# Surrogate-model predictions (not simulated directly)

With ML-r2SCAN meta-GGA, we obtain for MnCu5Sn2 (P4/mmm) a formation energy from the elements of 0.0 eV/atom. With ML-DD-RSH-CAM, we obtain for the point defect As$_\text{S}$ in Ag$_{2}$SnTeS$_{2}$ (Imm2) (remark: further charges may be stable) a (−/0) CTL above the VBM of 0.8 eV. With ML-r2SCAN meta-GGA, we obtain for a (110)-oriented surface of gallium rhenium germanide (Ga$_{8}$Re$_{3}$Ge$_{4}$) (Im-3m) a γ$_{surf}$ of 1.1 J m⁻². With ML-r²SCAN on a learned potential's paths, we obtain for Li migration by the vacancy mechanism in LiSnP (P63mc) (charge: 3, path: the easiest) an E$_{m}$ of 0.6 eV.